Learned estimates of DFT results for possibly hypothetical materials (not first-principles results):

We ran ML-r2SCAN+rVV10 with HSE06 band edges on the Tl(0001)/orthorhombic perovskite-structured LaScO3(010) interface and found that its Schottky barrier Φ_n is 2.6 eV.
We ran ML-r2SCAN+rVV10 on a film of hexagonal Zn(0001) on rhombohedral NdAlO3(0001) (remark: this method failed a lab check) and found that its work of separation is 0.6 J m⁻².
When antisite copper on the strontium sublattice in CuSr2GaSe4 [I-42m] is calculated with ML-DD-RSH-CAM (remark: further charges may be stable), the (+/0) charge transition level above the VBM is 0.5 eV.
When the Al3Sc(111)/ruthenium diboride-structured RuB2(210) interface is calculated with ML-r2SCAN+rVV10 (remark: this method failed a lab check), the work of separation is 3.0 J m⁻².
When amorphous YTaO4 deposited on GaN is calculated with ML-r2SCAN with hybrid band edges (remark: a learned potential made the glass; this method failed a lab check), the CBO (insulator − the semiconductor) is 1.6 eV.
When the ZnV2O6(110) surface [C2/c] is calculated with ML-r2SCAN+U+rVV10, the specific surface energy is 0.5 J m⁻².
When SrZnF4 [P4/nmm] is calculated with ML-r2SCAN and r2SCAN+rVV10, the electronic dielectric constant is 2.3.
When F-43m GaSb(110) on P-3m1 SrMg2N2(0001) is calculated with ML-r2SCAN+rVV10 with HSE06 band edges, the VBO (film − the substrate) is 0.6 eV.
When migration of the cadmium vacancy in CdTe [F-43m] (ion charge: 2, path: the easiest) is calculated with ML-HSE06 on a learned potential's paths, the E_m is 1.0 eV.
We ran an ML model of the study of adsorption in HSE06+D4 (starting from r2SCAN's structures) on the CaFeSi3(103) surface [I4mm] and found that its ΔE_ads(OH) at the HSE06-D4 level is -1.5 eV.
When the Cd(0001)/rhombohedral MoB2-structured MoB2(10−14) interface is calculated with ML-r2SCAN+rVV10 (remark: this method failed a lab check), the work of separation is 1.8 J m⁻².
We ran ML-r²SCAN on La4CdGe2S7 [Cc] and found that its electronic dielectric constant is 9.
We ran ML-r2SCAN+rVV10 on Pnma InSbS3(001) on R3m MoS2(0001) (remark: this method failed a lab check) and found that its work of separation is 0.2 J m⁻².
We ran ML-r2SCAN+rVV10 on a film of hexagonal Co(10-10) on cubic AuZn(110) (remark: this method failed a lab check) and found that its work of separation is 3.2 J m⁻².
We ran ML-r2SCAN+rVV10 with HSE06 band edges on the TiN(001)/orthorhombic perovskite-structured CaSnO3(001) interface and found that its Schottky barrier Φ_n is 0.2 eV.
When CaLaMg4Ni2 [Pmmm] is calculated with ML-r²SCAN, the B_0 is 45 GPa.
When amorphous Si0.6Ca0.4O1.6 deposited on Si is calculated with ML-r2SCAN with hybrid band edges (remark: a learned potential made the glass; this method failed a lab check), the CBO (insulator − the semiconductor) is 2.3 eV.
When the (100) surface of RbBi3MoO8 [C2/c] is calculated with ML-r²SCAN, the specific surface energy is 0.3 J m⁻².
We ran ML-r2SCAN with HSE06 band edges on Er3Si5 on a diamond(111) substrate (remark: this method failed a lab check; 4f levels left out) and found that its Schottky barrier Φ_n is 4.2 eV.
When Cd2GaAgTe2Se2 [I-4m2] is calculated with ML-r2SCAN, quasi-harmonic to first order, the direction-averaged linear expansion coefficient α_L(300 K) computed with the r2SCAN functional is 6 ppm/°C.
When CaNd9SnPt12Rh2 [Fm-3m] is calculated with ML-r²SCAN, the intrinsic resistivity at 300 K is 51 μΩ cm.
We ran ML-G0W0 with spin-orbit coupling on Na2UO2(P2O7) [Pca21] and found that its estimated electronic band gap is 5.6 eV.
When CaMn3N4 [C2/m] is calculated with ML-r2SCAN, quasi-harmonic to first order, the direction-averaged linear expansion coefficient α_L(300 K) computed with the r2SCAN functional is 11 ppm/°C.
When V3B2 on an AlGaN2(000-1) substrate is calculated with ML-r2SCAN with HSE06 band edges (remark: this method failed a lab check), the Schottky barrier Φ_n is 1.6 eV.
We ran ML-HSE06 on a learned potential's paths on migration of the oxygen vacancy in PbO [Fm-3m] (ion charge: -2, path: the easiest) and found that its E_m is 0.8 eV.
We ran ML-r2SCAN+rVV10 on KPd2Se3 [P-3m1] and found that its average lattice thermal conductivity κ_L at 300 K without isotope scattering (Boltzmann transport equation, r2SCAN) is 2.2 W/m·K.
We ran ML-r²SCAN on Ba2BiTaO6 [I4/m] (remark: without LO-TO splitting) and found that its highest phonon wavenumber at q = 0 (without LO–TO splitting) is 768 cm-1.
When a beryllium-on-aluminum substitution in MgAl2SiN4 [I-42m] is calculated with ML-r2SCAN with HSE06 band edges (remark: further charges may be stable), the (0/-) charge transition level above the VBM is 1.4 eV.
We ran ML-HSE06 on InV4Te8 [F-43m] and found that its estimated electronic band gap is 0.2 eV.
We ran ML-r²SCAN on PdSb2 on a 4H-SiC(000-1) substrate and found that its areal energy density of the interface is 1.7 J m⁻².
We ran ML-r2SCAN+rVV10 with HSE06 band edges on P63mc CdSe(10-10) on Fd-3m C(100) and found that its VBO (film − the substrate) is 0.1 eV.
When the ZnGa2Se4(132) surface [I-4] (from the bulk band edges) is calculated with ML-r2SCAN+rVV10, the ionization potential is 6.4 eV.